Calculated results with some random noise added

1. monoclinic hafnium(IV) oxide, carbon-for-oxygen substitution paired with a zirconium-for-hafnium substitution: approximate HSE (remark: C_O–Zr_Hf(+6) has rearranged away from the named sites; C_O–Zr_Hf(+6) may not be converged; the host may rearrange around C_O(+6); C_O(+6) may not be converged) binding energy E_b for C_O^•••••• + Zr_Hf^× ⇌ (C_O-Zr_Hf)^•••••• (energy cost of separating the pair) 0.2 eV
2. monoclinic ZrO2 [P21/c], Mg on Zr's site next to Sr on Zr's site: approximate HSE (remark: the host may rearrange around Mg_Zr–Sr_Zr(0); the host may rearrange around Sr_Zr(0)) binding energy E_b for neutral pair from neutral constituents (energy cost of separating the pair) 1.46 eV
3. α-Al2O3 [R-3c], Ga on Al's site next to Hf on Al's site: approximate HSE (remark: some electrons of Ga_Al–Hf_Al(-3) may be the host's own; some electrons of Ga_Al(-2) may be the host's own) binding energy E_b for Ga_Al′′ + Hf_Al′ ⇌ (Ga_Al-Hf_Al)′′′ (energy cost of separating the pair) 1.09 eV
4. gallium mononitride, cadmium-for-gallium substitution paired with interstitial hydrogen: approximate HSE binding energy E_b for Cd_Ga′ + H_i^• ⇌ (Cd_Ga-H_i)^× (energy cost of separating the pair) 1.04 eV